# Values estimated by a neural network for possibly hypothetical materials (not simulated directly)

Calculations on TiN (100) [Fm-3m]/Si3N4 (0001) [P6_3/m] with ML-r2SCAN+rVV10 with HSE06 band edges (remark: this method failed a lab check) yield an electron barrier of 3.91 eV. With ML-r2SCAN+rVV10 with HSE06 band edges, we obtain for Fd-3m ScNi2(100) on P42/nmc HfO2(100) (remark: this method failed a lab check) an electron barrier of 1.91 eV. Calculations on HfTe3 (001) [P2_1/m]/Na3P (0001) [P6_3/mmc] with ML-r2SCAN+rVV10 with HSE06 band edges (remark: this method failed a lab check) yield an electron barrier of 0.80 eV. With ML-r2SCAN+rVV10 with HSE06 band edges, we obtain for I4/m Nb5Te4(110) on R-3m SrCN2(01-12) (remark: this method failed a lab check) an electron barrier of 2.05 eV.